As3 Se6 Y1 (P21/m)
functional: ML-r2SCAN with spin–orbit coupling
α (VB spin splitting): 0.000 eV Å

InGaGeF6 (P3m1)
functional: ML-r2SCAN with spin–orbit coupling
α (VB spin splitting): 0.069 eV Å

Ga1 I6 K3 O18 (P-1)
functional: ML-r2SCAN with spin–orbit coupling
α (VB spin splitting): 0.000 eV Å

C16H16ClNO2S (P-1)
functional: ML-r2SCAN with spin–orbit coupling
α (VB spin splitting): 0.000 eV Å

In1 La5 Po8 (I-4)
functional: ML-r2SCAN with spin–orbit coupling
α (VB spin splitting): 0.236 eV Å

Br7 Cd3 P1 Pb1 (Im-3)
functional: ML-r2SCAN with spin–orbit coupling
α (VB spin splitting): 0.000 eV Å

CaTaF7 (P21/m)
functional: ML-r2SCAN with spin–orbit coupling
α (VB spin splitting): 0.000 eV Å

BaH3C7NO4 (Cmm2)
functional: ML-r2SCAN with spin–orbit coupling
α (VB spin splitting): 0.061 eV Å

Ba6 Ca1 Mo3 O18 Sr2 (C2)
functional: ML-r2SCAN with spin–orbit coupling
α (VB spin splitting): 0.061 eV Å

Cd3 Ga1 Rb1 Sb4 Si2 Zn1 (P21/m)
functional: ML-r2SCAN with spin–orbit coupling
α (VB spin splitting): 0.000 eV Å

Ru1 Se8 Zn3 (R-3)
functional: ML-r2SCAN with spin–orbit coupling
α (VB spin splitting): 0.000 eV Å

As2 Nb2 Rb2 S11 (P21/m)
functional: ML-r2SCAN with spin–orbit coupling
α (VB spin splitting): 0.000 eV Å

Ag1 Ge1 O5 Pa1 (C2/c)
functional: ML-r2SCAN with spin–orbit coupling
α (VB spin splitting): 0.000 eV Å

Cl6 H16 I2 N2 Pt1 (C2/c)
functional: ML-r2SCAN with spin–orbit coupling
α (VB spin splitting): 0.000 eV Å

C3 La2 S3 Y4 (C2/c)
functional: ML-r2SCAN with spin–orbit coupling
α (VB spin splitting): 0.000 eV Å

La1 Li4 O1 S6 U1 (P21/m)
functional: ML-r2SCAN with spin–orbit coupling
α (VB spin splitting): 0.000 eV Å

Ca3P6O6N8 (P-3)
functional: ML-r2SCAN with spin–orbit coupling
α (VB spin splitting): 0.000 eV Å

Cs1 F8 Rh1 Zn2 (P2/m)
functional: ML-r2SCAN with spin–orbit coupling
α (VB spin splitting): 0.000 eV Å

I1 P1 Po2 Sr4 (I4/mmm)
functional: ML-r2SCAN with spin–orbit coupling
α (VB spin splitting): 0.000 eV Å

C6H3O2NF2 (P-1)
functional: ML-r2SCAN with spin–orbit coupling
α (VB spin splitting): 0.000 eV Å

CdBiO(BO3) (C2/m)
functional: ML-r2SCAN with spin–orbit coupling
α (VB spin splitting): 0.000 eV Å

Rb3IrH6 (Fm-3m)
functional: ML-r2SCAN with spin–orbit coupling
α (VB spin splitting): 0.000 eV Å

Au8 H10 N4 Te5 (P321)
functional: ML-r2SCAN with spin–orbit coupling
α (VB spin splitting): 0.352 eV Å

Ag2 Li4 Sn3 Sr3 Te12 (P4/mmm)
functional: ML-r2SCAN with spin–orbit coupling
α (VB spin splitting): 0.000 eV Å